Estimates for ideal, clean interfaces

Crystal  Functional  Remark  Work of separation [J/m²]
Pm-3m TiRe(100) on Pnma Nb2C(100)  estimated r²SCAN+rVV10  -  5.62
MnIr(101)/ruthenium aluminide (110) stack  estimated r²SCAN+rVV10  -  4.42
bcc tungsten(100)/Hf5Al3N(10-10) stack  estimated r²SCAN+rVV10  -  4.83
ScNiSb(110)/HfPdSn(110) stack  estimated r²SCAN+rVV10  -  3.76
Sr3SiO(100)/neodymium oxide (01-11) stack  estimated r²SCAN+rVV10  -  0.81
lanthanum(001) on top of lanthanum scandate (010)  estimated r²SCAN+rVV10  this method failed a lab check: a work of adhesion's change between two substrates  2.07
yttrium dihydride (110)/titanium(0001) stack  estimated r²SCAN+rVV10  -  2.4
P-3m1 ZrS2(0001) on Fdd2 PtF4(110)  estimated r²SCAN+rVV10  -  0.23
tungsten diboride (10-12)/gold(100) stack  estimated r²SCAN+rVV10  -  3.09
aluminum phosphide (110)/AlGaAs2(112) [zincblende (110)] stack  estimated r²SCAN+rVV10  -  2.06
thorium mononitride (111)/yttrium hexaboride (111) stack  estimated r²SCAN+rVV10  -  2.99
titanium disilicide (001) [Cmcm]/tungsten carbide (10-10) stack  estimated r²SCAN+rVV10  -  3.85
Ir3Si4(100)/IrGe(001) stack  estimated r²SCAN+rVV10  -  4.04
Sc4C3(100)/GeAsSe(001) stack  estimated r²SCAN+rVV10  -  1.56
barium orthotitanate (001)/AlGaN2(010) [wurtzite (10-10)] stack  estimated r²SCAN+rVV10  -  1.06
titanium(0001)/gallium phosphate (0001) stack  estimated r²SCAN+rVV10  this method failed a lab check: work of separation  3.3
niobium carbide (100)/magnesium(0001) stack  estimated r²SCAN+rVV10  -  1.54
hafnium(0001) on top of TiAl-terminated Ti3AlC(001)  estimated r²SCAN+rVV10  this method has passed no lab check, and failed one on pairs that react  3.46
Im-3m W(100) on Pm-3m KZnF3(110)  estimated r²SCAN+rVV10  this method failed a lab check: work of separation  1.64
I-42d ZnSnSb2(110) on P-4m2 HgCdTe2(100) [zincblende (110)]  estimated r²SCAN+rVV10  -  0.94
platinum diarsenide (100)/calcium selenide (100) stack  estimated r²SCAN+rVV10  -  0.58
HgIn(01-12)/chrome carbide (001) stack  estimated r²SCAN+rVV10  -  2.44
Ca2ZnN2(001)/palladium disulfide (001) stack  estimated r²SCAN+rVV10  -  0.72
copper(111)/barium zirconate (110) stack  estimated r²SCAN+rVV10  this method failed a lab check: work of separation  1.06
nickel monoboride (010)/dihafnium silicide (001) stack  estimated r²SCAN+rVV10  -  4.63
dihafnium silicide (211)/CaAgP(10-10) stack  estimated r²SCAN+rVV10  this method failed a lab check: work of separation  2.74
strontium(001) on top of lithium phosphate (110)  estimated r²SCAN+rVV10  this method failed a lab check: a work of adhesion's change between two substrates  0.51
copper vanadium selenide (110)/germanium(110) stack  estimated r²SCAN+rVV10  -  1.01
NdPt2(110)/Ir2Si(010) stack  estimated r²SCAN+rVV10  -  3.69
Sr3SiO(010)/potassium bromide (100) stack  estimated r²SCAN+rVV10  -  0.36
strontium nitride bromide (0001)/scandium(III) selenide (001) stack  estimated r²SCAN+rVV10  -  0.42
dititanium oxide (10-10)/RbSmSe2(10-14) stack  estimated r²SCAN+rVV10  this method failed a lab check: work of separation  1.9